formula  space group  theory  remark  result
a-Si₂₄Ge₆.₃Sr₄.₅O₆₅.₂  -  ML-r2SCAN with HSE06's shift  a learned potential made the glass; this method failed a lab check  estimated Tauc gap 5.8 eV
ErCoB₄(0 3 1) surface  Pbam  ML-DFT (r2SCAN)  -  surface energy 2.4 J/m²